Values estimated by a neural network for possibly hypothetical materials (not calculations)

Task: estimate the ML-DFT-HSE06 result for a (101̄1)-oriented surface of Pb₂GeBr₆ in P3̄1m (from the bulk band edges).
Answer: E_vac − E_VBM 6.7 eV